Estimated by a model fitted to DFT

[ML-predicted r²SCAN+rVV10] film of Ag2ZnSnS4(001) (I-42m) on Bi2O3(10-1) (P2_1/c): work per unit area to separate the interface into two free surfaces = 0.6 J/m^2
[ML-predicted r²SCAN+rVV10] film of 6H SiC(0001)B on B6As(01-12) (R-3m): work per unit area to separate the interface into two free surfaces = 4.2 J/m^2
[ML-predicted r²SCAN+rVV10] film of Pt(110) (Fm-3m) on Pt2B(0001) (P6_3/mmc): work per unit area to separate the interface into two free surfaces = 3.7 J/m^2
[ML-predicted r²SCAN+rVV10] CuPd(110)/anti-rutile-type Ti2N(101) interface (remark: this method has passed no lab check, and failed one on pairs that react): reversible work per unit area to separate the interface into two free surfaces = 3.5 J/m^2
[ML-predicted r²SCAN+rVV10] film of MoTe2(0001) (P6_3/mmc) on Rb2Se(111) (Fm-3m): work per unit area to separate the interface into two free surfaces = 0.2 J/m^2
[ML-predicted r²SCAN+rVV10] film of Hf3Al3C5(0001) (P6_3/mmc) on Zr3Te(101) (I-4): work per unit area to separate the interface into two free surfaces = 2.6 J/m^2
[ML-predicted r²SCAN+rVV10] film of WN(0001) (P-6m2) on K2Pt(111) (Fm-3m) (remark: this method failed a lab check: work of separation): work per unit area to separate the interface into two free surfaces = 1.5 J/m^2
[ML-predicted r²SCAN+rVV10] film of YbIn(110) (Pm-3m) on Nb2C(201) (Pnma): work per unit area to separate the interface into two free surfaces = 2.9 J/m^2
[ML-predicted r²SCAN+rVV10] film of TiN(100) (Fm-3m) on AlP(100) (F-43m) (remark: this method failed a lab check: work of separation): work per unit area to separate the interface into two free surfaces = 1.2 J/m^2
[ML-predicted r²SCAN+rVV10] film of TaAs(103) (I4_1md) on InSb(110) (F-43m) (remark: this method failed a lab check: work of separation): work per unit area to separate the interface into two free surfaces = 0.8 J/m^2
[ML-predicted r²SCAN+rVV10] film of Au(111) (Fm-3m) on Ta2C(01-11) (P-3m1): work per unit area to separate the interface into two free surfaces = 3 J/m^2
[ML-predicted r²SCAN+rVV10] Pnma Cr3C2(001) on R-3m NaLuS2(10-14) (remark: this method failed a lab check: work of separation): work per unit area to separate the interface into two free surfaces = 1.6 J/m^2
[ML-predicted r²SCAN+rVV10] film of TaB2(10-11) (P6/mmm) on SrBi2O4(100) (C2/m) (remark: this method failed a lab check: work of separation): work per unit area to separate the interface into two free surfaces = 0.7 J/m^2
[ML-predicted r²SCAN+rVV10] film of Ni3N(0001) (P6_322) on BeF2(10-11) (P3_121) (remark: this method failed a lab check: work of separation): work per unit area to separate the interface into two free surfaces = 0.7 J/m^2
[ML-predicted r²SCAN+rVV10] film of KNbO3(100) (Amm2) on LiCl(100) (Fm-3m): work per unit area to separate the interface into two free surfaces = 0.3 J/m^2
[ML-predicted r²SCAN+rVV10] film of Ag(100) (Fm-3m) on Zr2Ni(110) (I4/mcm): work per unit area to separate the interface into two free surfaces = 2.7 J/m^2
[ML-predicted r²SCAN+rVV10] film of Ca(111) (Fm-3m) on PbTi3O7(001) (P2_1/m) (remark: this method failed a lab check: work of separation): work per unit area to separate the interface into two free surfaces = 2.4 J/m^2
[ML-predicted r²SCAN+rVV10] film of WSi2(101) (I4/mmm) on NbP(001) (I4_1md): work per unit area to separate the interface into two free surfaces = 4.2 J/m^2
[ML-predicted r²SCAN+rVV10] Au(001) on Al-ended Ti2AlN(0001) (211 MAX structure) (remark: this method has passed no lab check, and failed one on pairs that react): reversible work per unit area to separate the interface into two free surfaces = 3.1 J/m^2
[ML-predicted r²SCAN+rVV10] film of ZrO2(001) (P4_2/nmc) on BaSrTi2O6(110) (I4mm) [perovskite (100)]: work per unit area to separate the interface into two free surfaces = 1.5 J/m^2
[ML-predicted r²SCAN+rVV10] film of NiAl(110) (Pm-3m) on Na2S(110) (Fm-3m) (remark: this method failed a lab check: work of separation): work per unit area to separate the interface into two free surfaces = 0.7 J/m^2
[ML-predicted r²SCAN+rVV10] film of TaB2(0001) (P6/mmm) on Pb(100) (Fm-3m): work per unit area to separate the interface into two free surfaces = 2.6 J/m^2
[ML-predicted r²SCAN+rVV10] film of Nb6C5(021) (C2/m) on PrMg(100) (Pm-3m): work per unit area to separate the interface into two free surfaces = 3.2 J/m^2
[ML-predicted r²SCAN+rVV10] P4/mbm Hf3Si2(111) on Im-3m W(111): work per unit area to separate the interface into two free surfaces = 4.8 J/m^2
[ML-predicted r²SCAN+rVV10] film of HfW2(110) (Fd-3m) on BP(110) (F-43m) (remark: this method failed a lab check: work of separation): work per unit area to separate the interface into two free surfaces = 4.3 J/m^2
[ML-predicted r²SCAN+rVV10] Ag(111) on WSi2(101) (molybdenum disilicide structure) (remark: this method has passed no lab check, and failed one on pairs that react): reversible work per unit area to separate the interface into two free surfaces = 2.2 J/m^2
[ML-predicted r²SCAN+rVV10] film of Co2FeSi(100) (Fm-3m) on GaP(110) (F-43m) (remark: this method failed a lab check: work of separation): work per unit area to separate the interface into two free surfaces = 2.2 J/m^2
[ML-predicted r²SCAN+rVV10] Pnma HfSi(210) on Pmmn CuTe(001): work per unit area to separate the interface into two free surfaces = 0.8 J/m^2
[ML-predicted r²SCAN+rVV10] film of W2C(010) (Pbcn) on Ti2O(10-10) (P-3m1): work per unit area to separate the interface into two free surfaces = 5.5 J/m^2
[ML-predicted r²SCAN+rVV10] P-3m1 Sb2Te(0001) on Pnma GaO2H(100) (remark: this method failed a lab check: work of separation): work per unit area to separate the interface into two free surfaces = 0.2 J/m^2
[ML-predicted r²SCAN+rVV10] film of CoGa(110) (Pm-3m) on CuAl(10-1) (C2/m): work per unit area to separate the interface into two free surfaces = 3 J/m^2
[ML-predicted r²SCAN+rVV10] film of Rh(110) (Fm-3m) on InGaP2(100) (P-4m2) [zincblende (110)] (remark: this method failed a lab check: work of separation): work per unit area to separate the interface into two free surfaces = 3.4 J/m^2